Estimates for ideal, clean interfaces

When hexagonal titanium(0001) grown on cubic NdMg2(111) is calculated with estimated r²SCAN+rVV10, the work of separation W_sep is 2.7 J m⁻².
We ran estimated r²SCAN+rVV10 on P63/mmc PtSb(10-11) on Fm-3m YP(100) and found that its work of separation W_sep is 1.7 J m⁻².
We ran estimated r²SCAN+rVV10 on Pd(001) on Sr2TiO4(001) (K2NiF4 structure) (remark: this method failed a lab check: a work of adhesion's change between two substrates) and found that its work of separation W_sep is 1.2 J m⁻².
When Pm-3m Ca3PN(100) on I-42m Ag2BaGeS4(001) is calculated with estimated r²SCAN+rVV10, the work of separation W_sep is 0.8 J m⁻².